Surrogate-model predictions

A nearest-neighbor pair of a Ni_i interstitial and Cl replacing a N atom in wurtzite GaN was studied in ML-estimated HSE06 (remark: shallow levels aren't counted), where its +2/0 level below the conduction band minimum equals 0.27 eV.

Within ML-estimated HSE06, the nearest-neighbour pair of interstitial F and one K atom in place of a host Si atom in hafnon (HfSiO4) is found to have a complex binding energy for total charge 0 of 2.34 eV.

The nearest-neighbour pair of the Mo_Zr substitutional defect and Fe substituting for Si in zircon, ZrSiO4 was studied in ML-predicted HSE06, where its energy gain upon Fe_Si(-1) + Mo_Zr(+2) → Fe_Si–Mo_Zr(+1) equals 0.98 eV.

Within ML-estimated HSE06, Au substituting for Si immediately neighbouring F at an interstitial site in SiGe, ordered as zinc blende (the real alloy is random) (remark: shallow levels aren't counted) is found to have a transition level below conduction band (0/-1) of 0.58 eV.

Within estimated HSE06, a nearest-neighbor pair of a vacant germanium site and germanium substituting for oxygen in rutile GeO2 is found to have a binding energy for E_F pinned at mid-gap of 8.54 eV.

Within estimated HSE06, substitutional S on the O site paired with the Hf vacancy at nearest-neighbour distance in HfZrO4 (space group Pc) (an ordered alloy) (remark: shallow levels aren't counted) is found to have a +2/0 thermodynamic level below the CBM of 3.31 eV.

The first-neighbour pair formed by substitutional Fe on the Al site and N at an interstitial site in θ-Al2O3 was studied in ML-HSE06 (remark: shallow levels aren't counted), where its ε(+1/0) above the valence band maximum equals 1.93 eV.

A nearest-neighbor pair of an extra, interstitial C atom and interstitial Be in rhombohedral LaAlO3 (space group R-3c) was studied in ML-predicted HSE06, where its neutral binding energy equals 3.56 eV.

Within ML-estimated HSE06, Na on Ga's site next to Nb on Ga's site in β-Ga2O3 is found to have a binding energy for Na_Ga(-2) + Nb_Ga(+1) → Na_Ga–Nb_Ga(-1) of 1.03 eV.

H_Si–V_Si pair in TiSi2 (space group Fddd) (C54) was studied in estimated r2SCAN, where its migration barrier equals 0.73 eV.

Within surrogate HSE06, a complex of barium replacing a hafnium atom and strontium on the hafnium site in monoclinic HfO2 (remark: shallow levels aren't counted) is found to have a location of ε(-2/-4) above the valence band edge of 2.27 eV.

Within ML-HSE06, the Al_Mg-Sn_Mg complex in MgO (space group Fm-3m) is found to have a complex binding energy, Al_Mg(+1) + Sn_Mg(+2) → Al_Mg–Sn_Mg(+3) of -0.72 eV.

Na at a site normally held by Si in the first coordination shell of one Na atom in an interstitial position in α-quartz SiO2 was studied in surrogate HSE06 (remark: shallow levels aren't counted), where its E(-1/-2) − E_VBM equals 3.78 eV.

Within ML-predicted HSE06, a complex of substitutional Bi on the Si sublattice and an extra, interstitial Cr atom in silicon (remark: shallow levels aren't counted) is found to have a thermodynamic +2/+1 level above the valence band of 0.53 eV.

Se on the O site next to an O interstitial in InGaZnO4 (space group P2/m) (an ordered alloy) was studied in estimated HSE06, where its binding energy of the neutral pair equals 0.19 eV.

Within ML-estimated HSE06, interstitial Cr adjacent to substitutional P on the B site in h-BN (space group P63/mmc) is found to have a charge-conserving binding energy for P_B(0) + Cr_i(+1) → P_B–Cr_i(+1) of 1.6 eV.

Within ML-predicted HSE06, the Sb_Al-Ti_Al complex in wurtzite AlN (space group P63mc) (remark: shallow levels aren't counted) is found to have a +1/0 charge-state transition energy above the VBM of 3.57 eV.

The Mg_Si substitutional defect and one Mn atom in place of a host Si atom on neighbouring sites in beta-Si3N4 (space group P63/m) was studied in surrogate HSE06, where its binding energy of the complex formed via Mg_Si(-2) + Mn_Si(-1) → Mg_Si–Mn_Si(-3) equals -0.98 eV.

Within ML-predicted HSE06, the Ge_Y-W_Y complex in cubic Y2O3 (space group Ia-3) is found to have an association energy for Ge_Y(+1) + W_Y(+1) → Ge_Y–W_Y(+2) of 0.35 eV.

Substitutional sulfur on the molybdenum sublattice paired with a missing sulfur atom in 2H-MoS2 (space group P63/mmc) was studied in ML-HSE06, where its binding energy with the Fermi level at mid-gap equals 0.88 eV.

Within estimated HSE06, the Ga_Ge-Te_Ge complex in germanium is found to have a neutral complex dissociation energy of 1.58 eV.

The Sb_Ga-W_Ga complex in zinc-blende GaAs (space group F-43m) was studied in ML-predicted HSE06 (remark: shallow levels aren't counted), where its transition level for +2/+1 relative to the VBM equals 0.77 eV.

Within ML-HSE06, a single P atom replacing Te adjacent to the As_Te substitutional defect in zinc-blende CdTe (space group F-43m) (remark: shallow levels aren't counted) is found to have an energy of the 0/-2 transition below the conduction band bottom of 0.94 eV.

Within estimated HSE06, a H interstitial beside Be at a C site in 4H-SiC (space group P63mc) is found to have a pair binding energy for a Fermi level at mid-gap of 2.71 eV.